Surrogate-model predictions

compound & symmetry & case & theory & remark & result \\
\hline
β-trisilicon tetranitride & P6$_3$/m & Ga hopping between interstitial positions, neutral charge state & ML-estimated r2SCAN & - & migration barrier 0.29 eV \\
gallium mononitride & - & defect pair of N-site I and a Li interstitial & ML-HSE06 & - & binding energy (positive if they attract) (I_N(0) + Li_i(+1) → I_N–Li_i(+1)) 0.33 eV \\
hafnium zirconate & Pc & defect pair of Hf-site Re and a Hf interstitial, modeled as an ordered alloy & ML-predicted HSE06 & shallow levels aren't counted & transition level above valence band (+1/-1) 4.33 eV \\
magnesium monoxide & - & Al hopping between interstitial positions, 1- charge state & estimated HSE06 & - & migration barrier 1.04 eV \\
GaP & F-43m & Be migration by the interstitial mechanism, zinc-blende, charge +2 & estimated r2SCAN & - & migration barrier 0.75 eV \\
ZnO & P63mc & P migration by the vacancy mechanism, wurtzite, on O's site, paired with a vacancy of O, charge +3 & ML-predicted r2SCAN & - & migration barrier 1.77 eV \\
wurtzite beryllium monoxide & P6$_3$mc & P hopping between interstitial positions, 1- charge state & ML-r2SCAN & - & migration barrier 1.52 eV \\
2H-tungsten(IV) selenide & - & defect pair of a W vacancy defect and a Li interstitial & ML-predicted HSE06 & - & binding energy (positive if they attract) (v_W(-1) + Li_i(+1) → v_W–Li_i(0)) 0.69 eV \\
ZnTe & F-43m & Ge migration by the vacancy mechanism, zinc-blende, on Zn's site, paired with a vacancy of Zn, charge 0 & ML-HSE06 & - & migration barrier 1.76 eV \\
boron nitride & F$\bar{4}$3m & defect pair of B-site In and B-site Nb & ML-estimated HSE06 & - & binding energy (positive if they attract) (In_B(0) + Nb_B(0) → In_B–Nb_B(0)) 0.4 eV \\
gallium monoarsenide & - & defect pair of As-site C and Ga-site Mg & ML-estimated HSE06 & - & binding energy (positive if they attract) (Fermi level at the valence band's top) -0.15 eV \\
bixbyite diindium trioxide & Ia$\bar{3}$ & defect pair of In-site Ge and a Fe interstitial & ML-estimated HSE06 & - & binding energy (positive if they attract) (Fermi level at the conduction band's bottom) 0.21 eV \\
cubic Sc2O3 & Ia-3 & Ge on Sc's site next to Sn on Sc's site & ML-estimated HSE06 & shallow levels aren't counted & transition level above valence band (-2/-4) 5.65 eV \\
CaF2 & Fm-3m & Mo migration by the interstitial mechanism, fluorite-type, charge 0 & ML-r2SCAN & - & migration barrier 1.46 eV \\
monoclinic hafnium(IV) oxide & P2$_1$/c & migration of the $\mathrm{In_{Hf}}$–$\mathrm{v_{Hf}}$ pair, 5- charge state & estimated HSE06 & - & migration barrier 2.32 eV \\
alpha-Al2O3 & R-3c & Be on Al's site next to interstitial H & surrogate HSE06 & - & binding energy (positive if they attract) (Be_Al(0) + H_i(+1) → Be_Al–H_i(+1)) 0.68 eV \\